| formula | symmetry | case | theory | surface energy [J/m²] |
|---|---|---|---|---|
| Ti2Tc2C2N | P-3m1 | (0001) surface | ML-r2SCAN | 2.2 |
| holmium indium germanide Ho2InGe2 | P4/mbm, No. 127 | (100) surface plane | ML-PBEsol | 0.9 |
| La-Y-Mg-Cu compound La4Y16Mg3Cu | P4/mmm, No. 123 | (001) surface plane | ML-r2SCAN | 0.9 |
| Al2GeTe | Pna21 | (120) surface | ML-r2SCAN | 0.6 |